Q: What does ML-r²SCAN give for BaOs on an a-ZrO<sub>2</sub> substrate (remark: a learned potential made the glass; this method failed a lab check)?
A: The EWF is 3.56 eV.

Task: estimate the ML-HSE06 result for a-SiO<sub>2</sub>-Ta<sub>2</sub>O<sub>5</sub>-Y<sub>2</sub>O<sub>3</sub>-SrO (23.5 mol% Ta<sub>2</sub>O<sub>5</sub>, 7.2 mol% Y<sub>2</sub>O<sub>3</sub> and 5.2 mol% SrO, balance SiO<sub>2</sub>) (remark: a learned potential made the glass).
Answer: estimated band gap including tail states 5.11 eV

Task: estimate the ML-HSE06 + SOC result for the InGaAs (81.25% In)/In<sub>0.625</sub>Al<sub>0.3125</sub>Ga<sub>0.0625</sub>As<sub>0.6875</sub>P<sub>0.3125</sub> heterojunction (substrate: In<sub>0.9375</sub>Al<sub>0.0625</sub>As(001)) (remark: this method failed a lab check).
Answer: valence band offset E<sub>v</sub>(first layer) − E<sub>v</sub>(second layer) 0.14 eV

Q: What does ML-r2SCAN+rVV10 give for tetragonal Cd<sub>2</sub>CsFr<sub>3</sub>S<sub>2</sub>Se<sub>6</sub>Ti<sub>2</sub> [No. 121]?
A: The conduction-band effective mass is 2.8 m_0.

Task: estimate the ML-r2SCAN+U result for Ca2Mn2Fe2S3O17 [P-1].
Answer: ΔH<sub>f</sub> -2.13 eV atom⁻¹

Q: What does ML-r2SCAN+U+rVV10 and HSE06 give for tetragonal francium manganese chloride Fr<sub>3</sub>MnCl<sub>5</sub> [No. 140]?
A: The low-frequency dielectric constant is 6.37.

Task: estimate the ML-r2SCAN+rVV10 result for amorphous Si85Ba13Ti2 oxynitride with 39% N (remark: a learned potential made the glass).
Answer: Young's modulus 105 GPa

Task: estimate the ML-r2SCAN+rVV10 result for monolayer GaSe in contact with Co(10-10).
Answer: work per unit area to rigidly separate the interface 0.79 J m-2